Estimates, from a fitted model

ML-estimated band gap [electron-volts]:
AlO0.04N0.96 6.03
RbScS0.5Se1.5O6 5.19
Ta1.88Nb0.12O5 4.08
LiCu1.8Tm0.2Se2 1.58
Cs2H9Re 5.07
Ba3Bi4S9 1.21
CuSbPbSe1.52S1.48 1.04
Ge2InLiSe6 2.25
AsLi3Se3 2.15
Eu0.7Tm0.3Al3Pb2O8 [Pn-3m] 3.69
Br2Cl2CuK2 1.84
NaZn0.6Hg0.4PS4 2.97
orthorhombic KZr0.85Hf0.15CuTe3 [No. 63] 0.37
O6Pr2W 3.59
Bi2O4Zn 2.55
Y2O2(CN2) 4.76
Rb2PdCl2Br2 1.76
B12FH12K3 6.31
CsEuPSe4 1.96
Cu2SnS2Se 1.03
Bi3Cl2KO4 3.18
Al2Na2Se6Sn 2.36
BaCl6 3.53
Tl2BaGeS4 2.55